compound & space group & theory & small-sphere absorption in water over the 400–700 nm range [μm²/μm³] \\
\hline
tetragonal WB$_2$Ni & I4/mmm & ML-r²SCAN & 11.9 \\
tetragonal IrNdSi$_3$ & I4mm & ML-r²SCAN & 12.3 \\
cubic RuCdBa$_2$O$_6$ & Fm-3m & ML-r²SCAN & 9.8 \\
rhombohedral CaTaZnSb$_2$Pd$_3$ & R-3 & ML-r²SCAN & 12.4 \\